Neural-network predictions for known or invented materials

Calculations on melt-quenched amorphous HfLaSrOxNy (Hf:La:Sr = 71:24:5, O:N = 70:30) with ML-r2SCAN+rVV10 (remark: a learned potential made the glass) yield an E-modulus of 122 GPa.